Machine-learning estimates for materials that may not exist:

With ML-r2SCAN+rVV10 with HSE06 band edges, we obtain for a F_Se center in CsSnSe3 [No. 2] (under the most favorable growth conditions for the defect) (remark: further charges may be stable) a ΔEf(q = +1) with the Fermi energy at the VBM of -0.12 eV. With ML-r2SCAN with HSE06 band edges, we obtain for a Ni_Zn center in zinc gallium selenide (ZnGa2Se4) [No. 82] (under the most favorable growth conditions for the defect) (remark: further charges may be stable) a ΔEf(q = +1) with the Fermi energy at the VBM of 0.09 eV. With ML-r2SCAN with HSE06 band edges, we obtain for a V_Ba center in Ba2ZrSnO6 [No. 225] (under the most favorable growth conditions for the defect) (remark: further charges may be stable) a ΔEf(q = +1) with the Fermi energy at the VBM of 4.08 eV. With ML-r2SCAN with HSE06 band edges, we obtain for interstitial O in KGaSi3O8 [P-1] (in the growth that favours it most) (remark: further charges may be stable) a ΔEf(q = +1) with the Fermi energy at the VBM of 1.66 eV. With ML-r2SCAN with HSE06 band edges, we obtain for a Ba_Cs center in CsLi4NbO5 [No. 2] (under the most favorable growth conditions for the defect) (remark: further charges may be stable) a ΔEf(q = +1) with the Fermi energy at the VBM of -3.01 eV. With ML-r2SCAN with HSE06 band edges, we obtain for interstitial H in Cu2S [P43212] (in the growth that favours it most) (remark: further charges may be stable) a ΔEf(q = +1) with the Fermi energy at the VBM of 1.02 eV. Calculations on a Nb_Hf center in CaHf(PO4)2 [No. 12] (under the most favorable growth conditions for the defect) with ML-r2SCAN with HSE06 band edges (remark: further charges may be stable) yield a ΔEf(q = +1) with the Fermi energy at the VBM of -2.38 eV. Calculations on a Pt_La center in LaCsMgF6 [No. 102] (under the most favorable growth conditions for the defect) with ML-r2SCAN with HSE06 band edges (remark: further charges may be stable) yield a ΔEf(q = +1) with the Fermi energy at the VBM of -1.20 eV. Calculations on an O_i center in SnV2O7 [No. 205] (under the most favorable growth conditions for the defect) with ML-r2SCAN with HSE06 band edges (remark: further charges may be stable) yield a ΔEf(q = +1) with the Fermi energy at the VBM of 0.79 eV. With ML-r2SCAN with HSE06 band edges, we obtain for P on Se's site in MgBeSe2 [I-42d] (in the growth that favours it most) (remark: further charges may be stable) a ΔEf(q = +1) with the Fermi energy at the VBM of 0.97 eV. Calculations on a Zr_Lu center in LSO (Lu2SiO5) [No. 15] (under the most favorable growth conditions for the defect) with ML-r2SCAN with HSE06 band edges (remark: further charges may be stable) yield a ΔEf(q = +1) with the Fermi energy at the VBM of -3.90 eV. With ML-r2SCAN with HSE06 band edges, we obtain for a Sn_Hg center in Cu2HgGeS4 [No. 31] (under the most favorable growth conditions for the defect) (remark: further charges may be stable) a ΔEf(q = +1) with the Fermi energy at the VBM of 0.60 eV.